tetragonal Sr12HfO8(O2)6 (space group P4/nmm)
functional: ML-r²SCAN
total magnetic moment per atom: 0.001 Bohr magnetons per atom